Estimates from a network trained on simulations.

ML-r2SCAN with HSE06 band edges run on TiC on ZnO(000-1) (remark: this method failed a lab check) finished: n-type Schottky barrier height = -0.15 eV
ML-r2SCAN with HSE06 band edges run on CoAl on O-terminated diamond(110) (remark: this method failed a lab check) finished: n-type Schottky barrier height = 3.56 eV
ML-r2SCAN with HSE06 band edges run on interface between ScCu2Ga and AlGaN2 (10-10) (remark: this method failed a lab check) finished: n-type Schottky barrier height = 1.68 eV
ML-r2SCAN with HSE06 band edges run on Ta3Au on β-Ga2O3(-201) (remark: this method failed a lab check) finished: n-type Schottky barrier height = -0.22 eV
ML-r2SCAN with HSE06 band edges run on interface between PdBi2 and 4H-SiC (000-1) (remark: this method failed a lab check) finished: n-type Schottky barrier height = 1.27 eV
ML-r2SCAN with HSE06 band edges run on interface between La3Sn7 and AlGaN2 (0001) (remark: this method failed a lab check) finished: n-type Schottky barrier height = 1.52 eV
ML-r2SCAN with HSE06 band edges run on Co2Si on ZnO(000-1) (remark: this method failed a lab check) finished: n-type Schottky barrier height = -0.11 eV
ML-r2SCAN with HSE06 band edges run on NiZn on Ge(111) (remark: this method failed a lab check) finished: n-type Schottky barrier height = 0.58 eV
ML-r2SCAN with HSE06 band edges run on ErH2 on InGaAs2(110) (remark: this method failed a lab check; 4f levels left out) finished: n-type Schottky barrier height = -0.23 eV
ML-r2SCAN with HSE06 band edges run on interface between Ni5Ga3 and GaAs (110) (remark: this method failed a lab check) finished: n-type Schottky barrier height = 0.59 eV
ML-r2SCAN with HSE06 band edges run on AuPb3 on 6H-SiC(0001) (remark: this method failed a lab check) finished: n-type Schottky barrier height = 1.14 eV
ML-r2SCAN with HSE06 band edges run on interface between MnSi and H-terminated diamond (111) (remark: this method failed a lab check) finished: n-type Schottky barrier height = 4.86 eV